# Values estimated by a neural network for materials that may not exist (not simulated directly)

When Li<sub>4</sub>CrTaO<sub>6</sub> (No. 5) is calculated with ML-r²SCAN+U shifted to the HSE06 gap, the α<sub>direct</sub> at λ = 589 nm is 0.0 per μm.
We ran ML-r²SCAN and r²SCAN+rVV10 on Ca(HSeO<sub>3</sub>)<sub>2</sub> (No. 2) and found that its birefringence Δn is 0.136.